Machine-learning estimates for materials that may not exist

When crystalline Ir3Ni in contact with Al2O3 is calculated with ML-DFT (r2SCAN) (remark: a learned potential made the glass; this method failed a lab check), the effective work function is 5.25 eV.

When a Li interstitial defect (Li_i) in HfSi2C3 (No. 36) is calculated with an ML model of the study of a defect (r²SCAN+rVV10, against HSE06's band edges) (remark: further charges may be stable), the ΔHf of the defect at EF = E_VBM + Eg/2 in its most favorable growth limit is 0.90 eV.

We ran ML-hybrid DFT (HSE06) on Cu6Ag18Pt3F52 (P-3m1) and found that its predicted energy band gap is 0.00 eV.

We ran ML-DFT (r2SCAN) on a neutral Te vacancy in Ag3ZrTe4 (P-43m) (Te-rich) and found that its formation enthalpy is 1.34 eV.

When monolayer InSe on Re(10-10) is calculated with ML-r²SCAN+rVV10 with HSE06 band edges (remark: this method failed a lab check), the Schottky barrier to the conduction band is 1.05 eV.

We ran ML-DFT (r2SCAN) on ReP4 (No. 61) and found that its directionally averaged lattice thermal conductivity κl at room temperature for a monoisotopic composition (Peierls–Boltzmann equation, r2SCAN) is 30.8 W/(m·K).

When Zr6CoIn2 (Imm2) is calculated with ML-DFT (r2SCAN), the predicted energy band gap is 0.00 eV.

When Ga2AsP(110) contacted by ScCo is calculated with ML-DFT (r2SCAN), the γ_int is -0.25 J/m².

We ran ML-DFT (r2SCAN) on amorphous Si70Hf30 oxide (remark: a learned potential made the glass) and found that its ε(0) is 6.33.

When Cu vacancy in Cu2CoGeSe4 (I-42m) is calculated with ML-hybrid DFT (HSE06) (remark: further charges may be stable), the ε(0/-) − Ev is 0.06 eV.

When the (31-2) facet of Ti2SnB4Ge (No. 12) is calculated with ML-DFT (PBEsol), the WF is 4.46 eV.

We ran ML-r²SCAN+rVV10 on RbAuS (Cmcm) (at 300 K) and found that its phonon thermal conductivity of the isotopically pure crystal is 1.25 W/(m·K).

We ran ML-DFT (r2SCAN) on CdS(10-10) contacted by Er3Si5 and found that its γ_int is -0.98 J/m².

We ran ML-r²SCAN+rVV10 on Al3Sc(111) on Al2O3(11−20) (corundum structure) (remark: this method failed a lab check) and found that its work of separation is 1.31 J/m².

We ran ML-DFT-LDA on the (11-22) surface of Pa2Ta2GaGe2 (P6/mmm) and found that its surface energy per unit area is 2.08 J/m².

We ran ML-DFT (r2SCAN) on the (011) facet of Ca3MoO5 (No. 62) and found that its surface energy per unit area is 1.07 J/m².

When a PbTiO3/YInO3 heterostructure, coherently strained to (001)-oriented SrTiO3 is calculated with an ML model of a dielectric-dependent hybrid + spin-orbit coupling (remark: this method failed a lab check), the hole barrier from the first layer into the second layer is 1.00 eV.

When La2Zn3Ga5 (No. 115) is calculated with ML-DFT (r2SCAN), the plasma energy is 3.99 eV.

When Rb2Cd3Br8 (No. 12) is calculated with ML-r²SCAN+rVV10, the electron band mass is 0.39 m_e.

We ran ML-hybrid DFT (HSE06) on interstitial P in Mg3AlP3 (P21/c) (remark: further charges may be stable) and found that its ε(+/0) − Ev is 0.91 eV.

When a Zn self-interstitial (Zn_i) in Zn2Si (No. 225) is calculated with ML-r²SCAN with HSE06 band edges (remark: further charges may be stable), the ε(+/0) − Ev is 0.46 eV.

We ran ML-DFT (r2SCAN) on Ba3Ca2HfCu4Sn2Se13 (No. 5) and found that its ε_inf is 7.17.

We ran ML-r²SCAN+rVV10 on tin-arsenic-selenium glass (12 at.% Sn, 31 at.% As and 57 at.% Se) (remark: a learned potential made the glass) and found that its volumetric mass density is 4.70 g cm⁻³.

When Ac2Bi2Se7 (No. 156) is calculated with ML-DFT (r2SCAN), the ε_inf is 10.4.